Estimates, from a fitted model

Table. ML-estimated energy of formation [eV/atom].
GdNiS3 is -1.36
NaCrH2CO5 is -1.72
perovskite ErGaO3 is -3.14
CrBiS3 is -0.62
Na2H2SeO5 is -1.38
Bi3AuO6 is -1.00
Te5Si3 is -0.17
V2Rh5 is -0.32